Task: estimate the ML-r2SCAN with HSE06's shift result for amorphous Nb57B43 oxide (remark: a learned potential made the glass; this method failed a lab check).
Answer: predicted Tauc gap 4.3 eV

Q: What does ML-RPBE give for YNi$_{4}$Ge(110) surface (Cmmm)?
A: The adsorption energy of C by RPBE is 1.6 eV.

Q: What does ML-r2SCAN+rVV10 give for F-43m ScNiBi(100) on R-3c Al2O3(01-12) (remark: this method failed a lab check)?
A: The work of separation is 1.2 J/m².

Q: What does ML-DFT (r2SCAN) give for the Ba2HgGeO6(100) surface (I4/m)?
A: The surface energy is 0.6 J/m2.

Task: estimate the ML-r2SCAN+rVV10 with HSE06 band edges result for F replacing Te in BiGaTe (Cm) (under the most favorable growth conditions for the defect) (remark: further charges may be stable).
Answer: formation energy with Fermi level in mid gap 1.5 eV

Q: What does ML-r2SCAN with hybrid band edges give for the Be$_{2}$B$_{2}$O$_{5}$/GaN interface (remark: a learned potential made the glass; this method failed a lab check)?
A: The electron barrier is 4.1 eV.

Q: What does ML-r2SCAN+rVV10 give for Nb2CAs (P63/mmc)?
A: The predicted band gap is 0.0 eV.

Task: estimate the ML-r2SCAN+rVV10 with HSE06 band edges result for a NbAs$_{2}$(10$\bar{1}$)/rhombohedral Al$_{2}$O$_{3}$(01$\bar{1}$2) stack (remark: this method failed a lab check).
Answer: electron barrier 4.4 eV

Task: estimate the ML-r2SCAN+rVV10 with HSE06 band edges result for La$_{4}$Ti$_{3}$O$_{12}$(0001)/Gd$_{2}$Ti$_{2}$O$_{7}$(100) (remark: 4f levels left out).
Answer: valence offset (film less substrate) 0.2 eV

Q: What does ML-DFT (r2SCAN) give for MoO$_{3}$(100) surface (P4/nmm)?
A: The ionization energy is 8.0 eV.

Q: What does ML-r2SCAN+rVV10 give for Ca$_{3}$Ti$_{2}$O$_{7}$(100) grown on NiGe(001) (remark: this method failed a lab check)?
A: The work of separation is 1.3 J/m².

Task: estimate the ML-r2SCAN with HSE06 band edges result for Ni replacing Al in InAlP$_{2}$ (I$\bar{4}$2d) (under the most favorable growth conditions for the defect) (remark: further charges may be stable).
Answer: formation energy with Fermi level in mid gap 1.7 eV

Q: What does ML-DFT (r2SCAN) give for a neutral Sc vacancy in ScTi9In3Cu3Sn6 (Cm) (Sc-rich)?
A: The formation energy is 2.4 eV.

Task: estimate the ML-DFT (r2SCAN) result for a neutral vacant Ga site in LaAu$_{2}$Ga$_{2}$ (P4/nmm) (gallium-rich environment).
Answer: formation energy 1.3 eV

Task: estimate the ML-DFT (r2SCAN) result for HoV$_{6}$SbPt (Pmmn).
Answer: formation energy -0.4 eV/atom

Task: estimate the ML-r2SCAN+rVV10 result for Ca2W3O8 (Cm).
Answer: bulk modulus 151 GPa